Properties predicted by machine learning (not first-principles results).

Formula  Symmetry  Functional  Result
SrGaZnIn2  P4/nmm, No. 129  ML-DFT (r2SCAN)  avg. Im ε_inter for λ from 800 to 2500 nm 23.5
Zr3Nb3Si4  Amm2, No. 38  ML-DFT (r2SCAN)  interband part of Im ε(ω) at a photon energy of 5 eV 10.9